formula; symmetry; theory; result
SrCaSn8O18; P321; ML-r2SCAN; high-frequency dielectric constant 3.67
CaPtMoO6; P-3m1; ML-HSE06; high-frequency dielectric constant 5.11
Ca4ScTi3Ga4O20; P-1; ML-PBE0; high-frequency dielectric constant 4.13
CdNi2SeO6; R3; ML-HSE06, on the structure from r²SCAN+U; HSE06 electronic dielectric constant 4.39
BeCrO4; P3121; ML-r2SCAN; ε∞ (r2SCAN) 3.33
Sr2LaZn2GaO7; Ima2; ML-r²SCAN and HSE06; high-frequency dielectric constant 3.72
Na6BeO4; P63mc; ML-HSE06; high-frequency dielectric constant 2.65
Sc2Si3N2; I-43d; ML-r2SCAN; high-frequency dielectric constant 17.5